Note: every value here is a machine-learned estimate of the named method's result; none was calculated or measured. Some random noise has been added.

Based on ML-estimated r2SCAN+rVV10, the impurity-modified work of separation for rock salt-type TiN(110) coated with Co(0001), with B impurities at 4.8e14 cm⁻² at the boundary (remark: this method has passed no lab check, and failed one on pairs that react) is estimated at about 3.9 J/m2.
Estimated relaxed film-substrate work of separation for a layer of Mo(110) on a substrate of V-ended cubic perovskite-type SrVO3(001) with 12.6 atoms/nm² of O sandwiched between them (remark: not checked against measurements) (ML-estimated r2SCAN): about 0.6 J/m2.
Based on ML-estimated r2SCAN, the separation energy per unit area (after relaxation, impurity kept on the side that minimizes the energy) for the In(101)/TiO2-ended SrTiO3(001) (cubic perovskite structure) interface after the addition of N at a dose of 6.6e14 cm^-2 (remark: not checked against measurements) is estimated at 0.8 J/m².
Turning to Ga(010) deposited over 1.3e15 Zr atoms per square centimetre on WSi2(001) (molybdenum disilicide structure) (remark: not checked against measurements), the ML-estimated r2SCAN relaxed separation work amounts to about 3.2 J/m2.
Modelling an overlayer of Pt(111) on tetragonal zirconia-type ZrO2(001) with a sheet density of 1.3e15 O atoms per cm² at the buried interface (remark: not checked against measurements) with ML-estimated r2SCAN, one finds that the separation energy per unit area (after relaxation, impurity kept on the side that minimizes the energy) is about 0.2 J/m2.
As for B-ended aluminium diboride-type MgB2(0001) coated with In(101), with an amount of Si equivalent to 1.12 ML at the boundary (remark: not checked against measurements), the work of separation (relaxed separated slabs minus the joined interface, per unit area, with the impurity on its preferred side) with ML-estimated r2SCAN comes out at 0.6 J/m².
The ML-estimated r2SCAN relaxed separation work (lower of the values for leaving the impurity on the film or on the substrate) for VSi-ended A15-type V3Si(001) covered first with N impurities at 9.2e14 cm⁻² and then with In(101) (remark: not checked against measurements) is 0.9 J/m².
ML-estimated r2SCAN predicts the work of separation (relaxed, with the impurity staying on whichever surface gives the lower energy) for a film of Ag(111) on fluorite-type CoSi2(111) with 4.7e14 atoms/cm² of C at the interface (remark: not checked against measurements) to be about 1.2 J/m².
What does ML-estimated r2SCAN+rVV10 give for the relaxed work of separation (impurity left on the energetically preferred surface) of Al3Sc(111)/HfC(001) (rock salt structure) with Cl at an areal density of 9.3 nm^-2 between film and substrate (remark: this method has passed no lab check, and failed one on pairs that react)? 0.7 J/m².
According to ML-estimated r2SCAN+rVV10, the relaxed separation work for Ta(110) bonded to scheelite-type LiYF4(101) with B at an areal density of 12.0 nm^-2 in between (remark: this method failed a lab check: a work of adhesion's change between two substrates) equals about 0.7 J/m2.
Note on the Au(111)/BaSO4(100) (baryte structure) interface after the addition of an amount of H equivalent to 0.47 ML (remark: this method failed a lab check: a work of adhesion's change between two substrates): relaxed interfacial work of separation with ML-estimated r2SCAN+rVV10 is about 0.4 J/m².
Note that the ML-estimated r2SCAN+rVV10 relaxed adhesion energy (work per area to split the interface, minimized over which surface keeps the impurity) for Cu(111)/Pd2Si(0001) (Fe2P structure) with H impurities at 9.7e14 cm⁻² between film and substrate (remark: this method has passed no lab check, and failed one on pairs that react) is 2.24 J/m².
